Estimated by a model fitted to DFT

Ni (001) on an Al-terminated AlB<sub>2</sub> (0001) (aluminium diboride structure) substrate by estimated r2SCAN+rVV10 (remark: this method has passed no lab check, and failed one on pairs that react) → work of separation 5.2 J/m^2
LaZn (110)/Pd<sub>4</sub>Se (100) by estimated r2SCAN+rVV10 → work of separation 3.9 J/m^2
LaSe (100)/AuSn<sub>4</sub> (110) by estimated r2SCAN+rVV10 → work of separation 1.5 J/m^2
Ce (111) on an OsO<sub>2</sub> (101) (rutile structure) substrate by estimated r2SCAN+rVV10 (remark: this method has passed no lab check, and failed one on pairs that react) → work of separation 4.9 J/m^2